Machine-learning estimates, not calculations

wurtzite AlN, +1 state of B_i; ML-estimated r2SCAN; migration barrier: 1.24 eV
wurtzite GaN, interstitial vanadium complexed with interstitial vanadium; ML-predicted hybrid DFT (HSE06); binding energy (positive if they attract) (vanadium_i(0) + vanadium_i(0) → vanadium_i–vanadium_i(0)): 1.74 eV
SiC (P63mc), Si-site Sr with an adjacent Si vacancy in the 0 charge state, 4H; estimated r2SCAN; activation energy for migration: 4.99 eV
zinc-blende InP (F-43m), Na substituting for In as a nearest neighbour of a single Be atom replacing In; ML-HSE06; binding energy (positive if they attract) (Be_In(-1) + Na_In(-2) → Be_In–Na_In(-3)): -0.44 eV
zinc-blende GaSb, Ti_Ga + V_Ga complex with charge 0; surrogate HSE06; migration energy: 1.79 eV
InGaZnO4 (P2/m), Re on In's site next to Ti on In's site, an ordered alloy; ML-estimated HSE06 (remark: shallow levels aren't counted); +5/+4 level below the conduction band minimum: 2.01 eV
Ga2O3, W interstitial with charge +3, β-phase; ML-r2SCAN; energy barrier for diffusion (excluding formation): 1.43 eV
HfZrO4 (Pc), first-neighbour pair formed by a single Ge atom replacing Hf and La at a site normally held by Zr, an ordered alloy; surrogate HSE06 (remark: shallow levels aren't counted); (+2/+1) level measured from the valence band maximum: 0.4 eV
YOF (R-3m), W interstitial carrying total charge +2, rhombohedral; ML-predicted HSE06; migration barrier: 1.9 eV
wurtzite ZnO, C_O-N_O pair; ML-estimated HSE06; complex binding energy for total charge -1: 0.46 eV
tungstenite (WS2) (P63/mmc), Y in place of one W atom beside Sr on the W site; surrogate HSE06; binding energy (positive if they attract) (Sr_W(0) + Y_W(0) → Sr_W–Y_W(0)): 1.38 eV
rutile SnO2 (P42/mnm), vacant O site as a nearest neighbour of a single Sc atom replacing Sn; ML-HSE06; binding energy (positive if they attract) (Fermi level at mid-gap): 1.23 eV